tetragonal RbHCl2 (I4/mcm)
functional: ML-r2SCAN meta-GGA
estimated band gap: 6.23 eV

Ga3Y on amorphous HfSiO4
functional: ML-r2SCAN meta-GGA
remark: a learned potential made the glass; this method failed a lab check
effective work function: 3.79 eV